Machine-learning estimates, not calculations

{"compound": "trigonal Ta₂C(011̄1) on a rutile IrO₂(110) substrate", "method": "ML-estimated r2SCAN+rVV10", "ideal work of separation [J/m^2]": 3.82}
{"compound": "hexagonal Cd(101̄1) on a tetragonal ZrSiS(001) substrate", "method": "ML-estimated r2SCAN+rVV10", "ideal work of separation [J/m^2]": 0.69}
{"compound": "P4/mmm TiAl(101) on P-1 Nb2Se9(010)", "method": "ML-estimated r2SCAN+rVV10", "remark": "this method failed a lab check: work of separation", "ideal work of separation [J/m^2]": 2.2}
{"compound": "D03 Fe₃Al(100) on a trirutile ZnSb₂O₆(100) substrate", "method": "ML-estimated r2SCAN+rVV10", "remark": "this method failed a lab check: work of separation", "ideal work of separation [J/m^2]": 3.25}
{"compound": "cubic GaAs(111)B on a rhombohedral CdCl₂(0001) substrate", "method": "ML-estimated r2SCAN+rVV10", "ideal work of separation [J/m^2]": 0.22}
{"compound": "Fm-3m TaN(100) on P63/mmc MnAs(10-11)", "method": "ML-estimated r2SCAN+rVV10", "ideal work of separation [J/m^2]": 1.82}
{"compound": "cubic TiIr₃(100) on a half-Heusler ThNiSn(110) substrate", "method": "ML-estimated r2SCAN+rVV10", "remark": "this method failed a lab check: work of separation", "ideal work of separation [J/m^2]": 4.01}
{"compound": "cubic FeRh(100) on an orthorhombic ScAlN₂(100) [wurtzite (11-20)] substrate", "method": "ML-estimated r2SCAN+rVV10", "remark": "this method failed a lab check: work of separation", "ideal work of separation [J/m^2]": 2.61}